# Neural-network predictions for known or invented materials (not simulated directly)

With ML-r2SCAN with spin–orbit coupling, we obtain for K4Ca3F10 [#139] a r2SCAN band gap with spin-orbit coupling of 7.09 eV. With ML-r2SCAN with spin–orbit coupling, we obtain for Ra2SiS2Se2 [#11] a r2SCAN band gap with spin-orbit coupling of 3.14 eV. With ML-r2SCAN with spin–orbit coupling, we obtain for CeTaTiO5F3 [#62] a r2SCAN band gap with spin-orbit coupling of 1.85 eV. Calculations on K2CeCl6 [#12] with ML-r2SCAN with spin–orbit coupling yield a r2SCAN band gap with spin-orbit coupling of 1.76 eV. With ML-r2SCAN with spin–orbit coupling, we obtain for CsNaAl2Cl8 [#2] a r2SCAN band gap with spin-orbit coupling of 6.17 eV. With ML-r2SCAN with spin–orbit coupling, we obtain for LaVO3 [#61] a r2SCAN band gap with spin-orbit coupling of 0.69 eV. Calculations on K3TlSe3 [#14] with ML-r2SCAN with spin–orbit coupling yield a r2SCAN band gap with spin-orbit coupling of 1.73 eV. With ML-r2SCAN with spin–orbit coupling, we obtain for AgBi2O3F [#11] a r2SCAN band gap with spin-orbit coupling of 1.54 eV. With ML-r2SCAN with spin–orbit coupling, we obtain for Hg2RbF [#59] a r2SCAN band gap with spin-orbit coupling of 0.34 eV. With ML-r2SCAN with spin–orbit coupling, we obtain for Li2CdSiTe2S2 [#42] a r2SCAN band gap with spin-orbit coupling of 1.47 eV. With ML-r2SCAN with spin–orbit coupling, we obtain for RbAgHg2Br6 [#148] a r2SCAN band gap with spin-orbit coupling of 1.61 eV. With ML-r2SCAN with spin–orbit coupling, we obtain for RbCu2H3 [#63] a r2SCAN band gap with spin-orbit coupling of 1.79 eV. Calculations on AsH4BiF4 [#62] with ML-r2SCAN with spin–orbit coupling yield a r2SCAN band gap with spin-orbit coupling of 3.74 eV. With ML-r2SCAN with spin–orbit coupling, we obtain for C24H32SrN4O14S2 [#2] a r2SCAN band gap with spin-orbit coupling of 2.82 eV. With ML-r2SCAN with spin–orbit coupling, we obtain for Ag5BiF8 [#119] a r2SCAN band gap with spin-orbit coupling of 1.81 eV. Calculations on huntite-type NdAl3(BO3)4 with ML-r2SCAN with spin–orbit coupling (remark: 4f levels left out) yield a r2SCAN band gap with spin-orbit coupling of 5.87 eV.